Estimated by a model fitted to DFT

{"compound": "TiSi (001) on a SrMg2N2 (0001) substrate", "method": "estimated r2SCAN+rVV10", "remark": "this method failed a lab check: work of separation", "interfacial work of separation [J/m2]": 2.5}
{"compound": "Pnma Ni2Ge(101) on Fm-3m Mg2Ge(111)", "method": "estimated r2SCAN+rVV10", "remark": "this method failed a lab check: work of separation", "interfacial work of separation [J/m2]": 1.8}
{"compound": "Au (111)/Mo-terminated A15-type Mo3Si (110)", "method": "estimated r2SCAN+rVV10", "remark": "this method has passed no lab check, and failed one on pairs that react", "interfacial work of separation [J/m2]": 3.4}
{"compound": "P4/nmm LaOBr(001) on Fddd InOF(101)", "method": "estimated r2SCAN+rVV10", "interfacial work of separation [J/m2]": 0.5}
{"compound": "Sb (0001) on a MoP2 (111) substrate", "method": "estimated r2SCAN+rVV10", "interfacial work of separation [J/m2]": 0.8}
{"compound": "Fe4N (110) on a Ru7B3 (11-20) substrate", "method": "estimated r2SCAN+rVV10", "interfacial work of separation [J/m2]": 5.2}
{"compound": "Ta2B (001) on a LaN (100) substrate", "method": "estimated r2SCAN+rVV10", "remark": "this method failed a lab check: work of separation", "interfacial work of separation [J/m2]": 2.4}
{"compound": "CaWO4 (112) on a Sr3GaN3 (0001) substrate", "method": "estimated r2SCAN+rVV10", "interfacial work of separation [J/m2]": 0.8}
{"compound": "Tc (0001) on an Ir (100) substrate", "method": "estimated r2SCAN+rVV10", "interfacial work of separation [J/m2]": 5.9}
{"compound": "TaSi2 (10-10) on a Pm (0001) substrate", "method": "estimated r2SCAN+rVV10", "interfacial work of separation [J/m2]": 3.2}
{"compound": "Ta3B2 (100) on a tetragonal YSi2 (101) substrate", "method": "estimated r2SCAN+rVV10", "interfacial work of separation [J/m2]": 4}
{"compound": "Nb3Sn (100) on a Nb2GaC (0001) substrate", "method": "estimated r2SCAN+rVV10", "interfacial work of separation [J/m2]": 4.4}
{"compound": "I41md NbP(001) on F-43m NiMnSb(100)", "method": "estimated r2SCAN+rVV10", "interfacial work of separation [J/m2]": 3.7}
{"compound": "Nb6C5 (110) on a Ba3P2O8 (01-15) substrate", "method": "estimated r2SCAN+rVV10", "remark": "this method failed a lab check: work of separation", "interfacial work of separation [J/m2]": 1.6}
{"compound": "Al (100) on a CaTi2O4 (010) substrate", "method": "estimated r2SCAN+rVV10", "interfacial work of separation [J/m2]": 2.2}
{"compound": "TiGe2 (111) on a MnIr (112) substrate", "method": "estimated r2SCAN+rVV10", "interfacial work of separation [J/m2]": 3.3}